{"formula": "Tl2TiW3O12", "sg": "P21", "xc": "ML-HSE06", "electronic polarisability [Å³ per formula unit]": 34.7}
{"formula": "rhombohedral GaLaF₆", "sg": "R3̄m", "xc": "ML-HSE06", "electronic polarisability [Å³ per formula unit]": 7.6}
{"formula": "trigonal WAlScO₆", "sg": "P3̄1c", "xc": "ML-HSE06", "electronic polarisability [Å³ per formula unit]": 12.1}
{"formula": "CsAsO(PO4)", "sg": "P212121", "xc": "ML-r²SCAN+U and HSE06", "electronic polarisability [Å³ per formula unit]": 12.2}
{"formula": "SrGaAsO", "sg": "P63mc", "xc": "ML-r2SCAN", "electronic polarisability [Å³ per formula unit]": 13.2}
{"formula": "monoclinic TiMg₃Se₅", "sg": "C2/c", "xc": "ML-r²SCAN and r²SCAN+rVV10", "electronic polarisability [Å³ per formula unit]": 35.2}
{"formula": "hexagonal MnNaBO₃", "sg": "P6̄", "xc": "ML-HSE06", "electronic polarisability [Å³ per formula unit]": 6.05}
{"formula": "Cs3Cu2BF11", "sg": "R3c", "xc": "ML-r²SCAN and HSE06", "electronic polarisability [Å³ per formula unit]": 23.8}
{"formula": "Mg4ScInF10", "sg": "P-1", "xc": "ML-HSE06", "electronic polarisability [Å³ per formula unit]": 17.8}
{"formula": "monoclinic AlF₃", "sg": "C2/c", "xc": "ML-r²SCAN+U and HSE06", "electronic polarisability [Å³ per formula unit]": 2.49}
{"formula": "orthorhombic CrCoO₄", "sg": "Cmcm", "xc": "ML-HSE06", "electronic polarisability [Å³ per formula unit]": 9.2}
{"formula": "Sc11Y5O24", "sg": "C2", "xc": "ML-r²SCAN and HSE06", "electronic polarisability [Å³ per formula unit]": 62.9}
{"formula": "BaSr2MgPb2O8", "sg": "P-3m1", "xc": "ML-r2SCAN", "electronic polarisability [Å³ per formula unit]": 27.4}
{"formula": "orthorhombic Cu₃PaGdNd₃O₁₀", "sg": "C222₁", "xc": "ML-r2SCAN", "electronic polarisability [Å³ per formula unit]": 35.4}
{"formula": "orthorhombic ScLiBaSe₂S", "sg": "Cmcm", "xc": "ML-HSE06", "electronic polarisability [Å³ per formula unit]": 20.4}
{"formula": "triclinic Sn₂AlHf₂Y₃O₁₄", "sg": "P1̄", "xc": "ML-HSE06", "electronic polarisability [Å³ per formula unit]": 30.6}